Machine-learning estimates, not calculations

At the ML-predicted hybrid DFT (HSE06) level, Ge on Si's site next to I on Si's site in diamond cubic Si [Fd-3m] shows a binding energy Eb (Ge_Si^0 + I_Si^+3 → (Ge_Si-I_Si)^+3, isolated defects minus complex) of 0.06 eV. At the estimated hybrid DFT (HSE06) level, an interstitial Na atom paired with an Ag substitutional on Mg in MgO shows a binding energy Eb (neutral defects, isolated defects minus complex) of 4.91 eV. According to estimated hybrid DFT (HSE06), an interstitial F atom paired with an interstitial Be atom in beta-Ga2O3 [C2/m] has a binding energy Eb (Be_i^+2 + F_i^-1 → (Be_i-F_i)^+1, isolated defects minus complex) of 1.4 eV. At the ML-predicted hybrid DFT (HSE06) level, Si on N's site next to W on Si's site in Si2N2O [Cmc21] shows a binding energy Eb (neutral defects, isolated defects minus complex) of 2.31 eV. At the ML-estimated hybrid DFT (HSE06) level, a Zr substitutional on Si paired with an O substitutional on N in beta-Si3N4 shows a binding energy Eb (Fermi energy at the valence band edge, isolated defects minus complex) of 0.71 eV. According to ML-estimated hybrid DFT (HSE06), an interstitial Na atom paired with a Mo substitutional on Ti in rutile TiO2 has a binding energy Eb (Mo_Ti^+1 + Na_i^+1 → (Mo_Ti-Na_i)^+2, isolated defects minus complex) of -0.03 eV. At the estimated hybrid DFT (HSE06) level, a Te substitutional on O paired with a Hf substitutional on Ge in quartz-type GeO2 shows a binding energy Eb (Hf_Ge^0 + Te_O^0 → (Hf_Ge-Te_O)^0, isolated defects minus complex) of 0.14 eV. According to estimated hybrid DFT (HSE06), a P substitutional on O paired with a Ga substitutional on Zn in ZnO has a binding energy Eb (neutral defects, isolated defects minus complex) of 1.94 eV. According to estimated hybrid DFT (HSE06), a P substitutional on Y paired with a F substitutional on O in C-type Y2O3 has a binding energy Eb (neutral defects, isolated defects minus complex) of 1.07 eV. According to estimated hybrid DFT (HSE06), an interstitial vanadium atom paired with a Ti substitutional on Hf in monoclinic HfO2 [P2_1/c] has a binding energy Eb (Ti_Hf^0 + vanadium_i^+3 → (Ti_Hf-vanadium_i)^+3, isolated defects minus complex) of 0.49 eV. At the surrogate hybrid DFT (HSE06) level, interstitial C next to interstitial vanadium (V, which isn't a vacancy) in zinc-blende SiGe [F-43m] (an ordered alloy) shows a binding energy Eb (neutral defects, isolated defects minus complex) of 2.03 eV. According to ML-predicted hybrid DFT (HSE06), an interstitial Cr atom paired with a B substitutional on In in InP has a binding energy Eb (Fermi energy at the valence band edge, isolated defects minus complex) of 0.35 eV. At the estimated hybrid DFT (HSE06) level, a native N interstitial paired with a Na substitutional on Ga in GaN shows a binding energy Eb (Na_Ga^0 + N_i^+1 → (Na_Ga-N_i)^+1, isolated defects minus complex) of 2.88 eV. According to estimated hybrid DFT (HSE06), a substitutional Pt atom paired with a substitutional Mg atom in cubic diamond (C) has a binding energy Eb (Mg_C^-1 + Pt_C^0 → (Mg_C-Pt_C)^-1, isolated defects minus complex) of 4.91 eV. According to ML-predicted hybrid DFT (HSE06), a Sc substitutional on Cd paired with a Ga substitutional on Cd in CdTe has a binding energy Eb (Fermi energy at mid-gap, isolated defects minus complex) of -0.21 eV. At the ML-predicted hybrid DFT (HSE06) level, a vanadium substitutional on Si paired with a Ti substitutional on Si in 4H-SiC [P6_3mc] shows a binding energy Eb (neutral defects, isolated defects minus complex) of 0.21 eV. According to ML-estimated hybrid DFT (HSE06), Be on Ga's site next to Y on In's site in CuAu-I ordered InGaAs2 [P-4m2] (an ordered alloy) has a binding energy Eb (Be_Ga^-1 + Y_In^0 → (Be_Ga-Y_In)^-1, isolated defects minus complex) of 0.02 eV. According to ML-hybrid DFT (HSE06), a Mo substitutional on Ga paired with a Li substitutional on Ga in GaP has a binding energy Eb (Li_Ga^-2 + Mo_Ga^0 → (Li_Ga-Mo_Ga)^-2, isolated defects minus complex) of 0.21 eV. According to surrogate hybrid DFT (HSE06), a Ga substitutional on Al paired with a Fe substitutional on Al in AlN has a binding energy Eb (Fe_Al^+1 + Ga_Al^0 → (Fe_Al-Ga_Al)^+1, isolated defects minus complex) of 0 eV. At the ML-estimated hybrid DFT (HSE06) level, a Cd substitutional on Sc paired with a Cd substitutional on Sc in cubic Sc2O3 [Ia-3] shows a binding energy Eb (Cd_Sc^0 + Cd_Sc^0 → (Cd_Sc-Cd_Sc)^0, isolated defects minus complex) of 0.62 eV. According to ML-hybrid DFT (HSE06), a Ca substitutional on La paired with a C substitutional on O in hexagonal La2O3 has a binding energy Eb (C_O^-1 + Ca_La^-1 → (C_O-Ca_La)^-2, isolated defects minus complex) of -0.14 eV. According to estimated hybrid DFT (HSE06), an interstitial Cu atom paired with a N vacancy in h-BN has a binding energy Eb (neutral defects, isolated defects minus complex) of 3.95 eV. At the surrogate hybrid DFT (HSE06) level, a Si substitutional on Hf paired with a Cu substitutional on Zr in ordered Hf0.5Zr0.5O2 [Pc] (an ordered alloy) shows a binding energy Eb (Cu_Zr^-2 + Si_Hf^0 → (Cu_Zr-Si_Hf)^-2, isolated defects minus complex) of 0.71 eV. According to estimated hybrid DFT (HSE06), a K substitutional on Sn paired with a Fe substitutional on Sn in tetragonal SnO has a binding energy Eb (Fe_Sn^0 + K_Sn^-1 → (Fe_Sn-K_Sn)^-1, isolated defects minus complex) of 0.16 eV. At the surrogate hybrid DFT (HSE06) level, Sc on Ga's site next to Se on As's site in zinc-blende GaAs [F-43m] shows a binding energy Eb (neutral defects, isolated defects minus complex) of 0.18 eV. At the ML-hybrid DFT (HSE06) level, a Sn substitutional on Zn paired with a Na substitutional on Zn in ZnSe shows a binding energy Eb (Fermi energy at mid-gap, isolated defects minus complex) of 0.79 eV. At the surrogate hybrid DFT (HSE06) level, a native O interstitial paired with a Sr substitutional on Zr in monoclinic ZrO2 [P2_1/c] shows a binding energy Eb (neutral defects, isolated defects minus complex) of 1.5 eV. According to estimated hybrid DFT (HSE06), a native O interstitial paired with a C substitutional on Sr in antiferrodistortive SrTiO3 has a binding energy Eb (C_Sr^0 + O_i^-2 → (C_Sr-O_i)^-2, isolated defects minus complex) of 1.43 eV. At the surrogate hybrid DFT (HSE06) level, a Ga substitutional on W paired with a Ga substitutional on W in 2H-WSe2 [P6_3/mmc] shows a binding energy Eb (Ga_W^-1 + Ga_W^0 → (Ga_W-Ga_W)^-1, isolated defects minus complex) of 0.71 eV. At the ML-hybrid DFT (HSE06) level, a B vacancy paired with a N substitutional on As in cubic BAs shows a binding energy Eb (neutral defects, isolated defects minus complex) of 0.79 eV.